Estimates for ideal, clean interfaces

cubic RuTe2 (110) grown on cubic HfPdSn (110) was studied in estimated r²SCAN+rVV10, where its work of interfacial separation equals 2.59 J/m^2. rhombohedral ZnPtF6 (12-32) grown on cubic Na2Se (111) was studied in estimated r²SCAN+rVV10, where its work of interfacial separation equals 0.87 J/m^2. P4/mbm V3B2(100) on Fd-3m LaRu2(111) was studied in estimated r²SCAN+rVV10, where its work of interfacial separation equals 4.22 J/m^2. tetragonal Hf2Ge (211) grown on cubic Ir (110) was studied in estimated r²SCAN+rVV10, where its work of interfacial separation equals 5.05 J/m^2. rock-salt NbN (100) grown on body-centered cubic Na (100) was studied in estimated r²SCAN+rVV10, where its work of interfacial separation equals 0.61 J/m^2. Within estimated r²SCAN+rVV10, P-421m BaS3(100) on P-3m1 ThCu2P2(0001) is found to have a work of interfacial separation of 0.78 J/m^2. Within estimated r²SCAN+rVV10, tetragonal Sr3Ti2O7 (001) grown on matlockite-type BaHCl (001) is found to have a work of interfacial separation of 0.28 J/m^2. Within estimated r²SCAN+rVV10, cubic YPd3 (100) grown on tetragonal Sn (110) is found to have a work of interfacial separation of 3.01 J/m^2. tetragonal Ta5Ge3 (110) grown on cubic CdSe (110) was studied in estimated r²SCAN+rVV10 (remark: this method failed a lab check: work of separation), where its work of interfacial separation equals 1.97 J/m^2. Within estimated r²SCAN+rVV10, tetragonal Sn (110) grown on cubic CsAu (110) (remark: this method failed a lab check: work of separation) is found to have a work of interfacial separation of 0.71 J/m^2. Within estimated r²SCAN+rVV10, tetragonal TaP (101) grown on NaCl-type NaI (100) (remark: this method failed a lab check: work of separation) is found to have a work of interfacial separation of 0.44 J/m^2. Within estimated r²SCAN+rVV10, AlB2-type ThNi2 (10-10) grown on tetragonal Ba2PbO4 (110) (remark: this method failed a lab check: work of separation) is found to have a work of interfacial separation of 3.12 J/m^2.